Li2IrTeO6 [Pnn2] by ML-r2SCAN meta-GGA → vibrational free energy (100 K) 70.8 meV/atom
Sb2XeF14 [No. 2] by ML-HSE06 hybrid DFT → reflectance below the gap 0.0383